Estimates, from a fitted model

Columns: ML-estimated bulk modulus [GPa]; ML-estimated enthalpy of formation [eV/atom]; ML-estimated heat conductivity [W/(m K)]
GaNb₂Si | 160 -0.49 23.9
KSNO | 17.1 -0.82 1.38
arsenic monoxide (AsO) | 15.5 -1.04 3.71
Ni₃Sb₂ | 131 -0.28 23.6
Li2ZnO2 | 90 -1.98 7.8
KPPt₂O₆ | 102 -1.53 4.09
CsS3O8 | 11.0 -1.51 1.50
rhodium(VI) oxide (RhO₃) | 100 -0.54 9.9